A fitted model's guesses for materials that may not exist (not simulated directly):

| formula | space group | method | elastic constant C66 [GPa] |
|---|---|---|---|
| GaMgRbF6 | Imma | ML-DFT (r2SCAN) | 34.8 |
| VPd5N3 | C2/m | ML-DFT (r2SCAN) | 50.5 |